{"compound": "monoclinic Ca3Ge2Sn4", "space_group": "#12", "method": "ML-DFT-r2SCAN", "CIELAB lightness L*": 78}
{"compound": "TlAuH6", "space_group": "R-3", "method": "ML-DFT-HSE06", "n_max − n_min": 0.13}
{"compound": "MnMgF4", "space_group": "C2/c", "method": "ML-r2SCAN+U", "κ_L,min [W/m-K]": 1.4}
{"compound": "Sn2AuTl", "space_group": "P-1", "method": "ML-DFT-r2SCAN", "Poisson's coefficient ν": 0.38}
{"compound": "orthorhombic SrCa3Ga6Te4S9", "space_group": "#65", "method": "ML-r2SCAN and r2SCAN+rVV10", "sub-gap reflectivity R": 0.17}
{"compound": "I4/mmm CaO2(001) on Fm-3m Mg2Si(111)", "method": "ML-r2SCAN+rVV10 with HSE06 band edges", "CBO (film − the substrate) [eV]": 1.9}
{"compound": "tetragonal CoIr3Ga4", "space_group": "#123", "method": "ML-DFT-r2SCAN", "bulk modulus of elasticity [GPa]": 225}
{"compound": "rhombohedral NiCrCl3", "space_group": "#146", "method": "ML-r2SCAN+U and HSE06", "highest shear-mode piezoelectric charge coefficient [pC/N]": 5}